ML-r2SCAN meta-GGA gives Bi₂ScAg(100) surface (space group P4/m) a workfunction of 4.28 eV.